Q: What does an ML model of a dielectric-dependent hybrid with spin–orbit coupling give for the AgTaO<sub>3</sub>/CaTiO<sub>3</sub> interface, strained to YScO<sub>3</sub> (001) (remark: this method failed a lab check)?
A: The electron barrier from the first layer into the second is 0.0 eV.